However they are worded, all statements below give machine-learned estimates of the named method's results, not calculations or measurements. Some random noise has been added.

For the Ni_i-Mn_i associate in α-quartz GeO2 (P3121), surrogate HSE06 gives the complex binding energy for neutral pair from neutral constituents (positive means attraction) as 1.2 eV.
Question: For Mo (110)/Sr-terminated SrZrO₃ (101) with S at a coverage of 1/4 ML between film and substrate (remark: not checked against measurements), what is the relaxed adhesion energy (work per area to split the interface, minimized over which surface keeps the impurity) in surrogate r²SCAN? Answer: 0.4 J/m2.
What does surrogate HSE06 give for the binding energy of the complex (energy released on pairing) for neutral pair from neutral constituents of Al at an interstitial site adjacent to a substitutional Cr impurity at the Ge site in zinc blende SiGe (modeled as an ordered alloy)? 2.6 eV.
Based on surrogate HSE06, the cluster binding energy (isolated neutral vacancy and dopants minus the neutral cluster) for a vacancy decorated with four Mg on adjacent substitutional sites in germanium is estimated at 4.1 eV.
The surrogate r²SCAN result for the film-substrate work of separation (including relaxation, with the impurity remaining on the surface where it is more stable) of the Ir (111)/RuB₂ (110) stack with S at an areal density of 10.6 nm^-2 between the layers (remark: not checked against measurements) is 1.25 J/m2.
The surrogate HSE06 data give the pairing energy (positive means attraction) for neutral pair from neutral constituents for Sb on Ti's site next to interstitial Pd in rutile TiO2 (P42/mnm) as about -0.3 eV.
If surrogate HSE06 is used for the Se_O–Sb_Sn pair in rutile O2Sn, the resulting pairing energy (neutral pair from neutral constituents, positive = bound) is -0.44 eV.
Evaluating the relaxed work of adhesion for Ru (0001) bonded to NbC (001) with 7.1 atoms/nm² of O in between (remark: this method has passed no lab check, and failed one on pairs that react) with surrogate r2SCAN+rVV10 gives 1.52 J/m2.
We consider the zinc-oxygen pair (Znᵢ–O_Si) in silicon, for which the surrogate HSE06 complex binding energy (positive if bound) for neutral defects is 2.72 eV.
With the surrogate HSE06 functional, the binding energy E_b (neutral defects, energy cost of separating the pair) for Ru at the Si position complexed with interstitial C in zinc-blende SiGe (alloy in an ordered configuration) works out to 2.1 eV.
